Machine-learning estimates, not calculations

Calculations on a zirconium trialuminide (001) [I4/mmm]/vanadium phosphide (10-10) [P63/mmc] stack with estimated r2SCAN+rVV10 yield a separation work of 2.6 J/m2.

Calculations on Fm-3m YSe(100) on P42/mnm IrO2(100) with estimated r2SCAN+rVV10 yield a separation work of 3.4 J/m2.

With estimated r2SCAN+rVV10, we obtain for a FeAl6(100) [Cmcm]/tantalum arsenide (001) [I41md] stack a separation work of 3.9 J/m2.

With estimated r2SCAN+rVV10, we obtain for a bismuth tantalate (010) [Pnna]/zinc hexafluorostannate (01-12) [R-3] stack a separation work of 0.3 J/m2.

With estimated r2SCAN+rVV10, we obtain for Pmmn CuTe(001) on I41/amd TbPO4(110) (remark: this method failed a lab check: work of separation) a separation work of 0.2 J/m2.

With estimated r2SCAN+rVV10, we obtain for a titanium silicon carbide (10-12) [P63/mmc]/NaRhO2(10-14) [R-3m] stack (remark: this method failed a lab check: work of separation) a separation work of 3 J/m2.

Calculations on a molybdenum ditelluride (0001) [P63/mmc]/boron subarsenide (01-12) [R-3m] stack with estimated r2SCAN+rVV10 yield a separation work of 0.5 J/m2.

With estimated r2SCAN+rVV10, we obtain for a gold(111) [Fm-3m]/HZO(102) [P21] [ferroelectric hafnia (210)] stack (remark: this method failed a lab check: work of separation) a separation work of 0.9 J/m2.

With estimated r2SCAN+rVV10, we obtain for a rubidium auride oxide (100) [Pm-3m]/molybdenum trioxide (100) [Pnma] stack a separation work of 1 J/m2.

Calculations on Pmmn Cu3Al(001) on Fm-3m La(100) with estimated r2SCAN+rVV10 yield a separation work of 2.4 J/m2.

With estimated r2SCAN+rVV10, we obtain for Fm-3m TaC(100) on Cmc21 MoP2(010) a separation work of 1.4 J/m2.

With estimated r2SCAN+rVV10, we obtain for a NdMg2(110) [Fd-3m]/Ta2Se3(10-1) [P21/m] stack a separation work of 1.5 J/m2.

With estimated r2SCAN+rVV10, we obtain for a Cu3Au(111) [Pm-3m]/scandium disilicate (110) [C2/m] stack (remark: this method failed a lab check: work of separation) a separation work of 0.8 J/m2.

With estimated r2SCAN+rVV10, we obtain for a Cr5B3(001) [I4/mcm]/niobium(100) [Im-3m] stack a separation work of 4.9 J/m2.

Calculations on a boron phosphide (110) [F-43m]/silver selenate (011) [Fddd] stack with estimated r2SCAN+rVV10 yield a separation work of 1 J/m2.

With estimated r2SCAN+rVV10, we obtain for a TiAlN2(001) [P4/mmm] [rock salt (100)]/dititanium oxide (0001) [P-3m1] stack a separation work of 3.5 J/m2.

Calculations on a ZrRh3(111) [Pm-3m]/Hf2Ge(112) [I4/mcm] stack with estimated r2SCAN+rVV10 yield a separation work of 4.5 J/m2.

Calculations on a zirconium monosilicide (010) [Cmcm]/bismuth metasilicate (100) [Cmc21] stack with estimated r2SCAN+rVV10 (remark: this method failed a lab check: work of separation) yield a separation work of 2.4 J/m2.

Calculations on a neodymium aluminate (01-12) [R-3c]/K3OI(100) [Pm-3m] stack with estimated r2SCAN+rVV10 yield a separation work of 1.8 J/m2.

Calculations on a LaMg(110) [Pm-3m]/tantalum nitride (10-10) [P-62m] stack with estimated r2SCAN+rVV10 yield a separation work of 3.2 J/m2.

Calculations on a titanium(0001) [P63/mmc]/aluminum phosphate (0001) [P3121] stack with estimated r2SCAN+rVV10 (remark: this method failed a lab check: work of separation) yield a separation work of 2.4 J/m2.

With estimated r2SCAN+rVV10, we obtain for Fm-3m Ir(110) on Im-3m Fe(111) a separation work of 4.9 J/m2.

With estimated r2SCAN+rVV10, we obtain for a Ti6Ge5(010) [Ibam]/erbium(0001) [P63/mmc] stack a separation work of 3 J/m2.

Calculations on a zirconium monotelluride (11-20) [P-6m2]/aluminum(100) [Fm-3m] stack with estimated r2SCAN+rVV10 yield a separation work of 1.4 J/m2.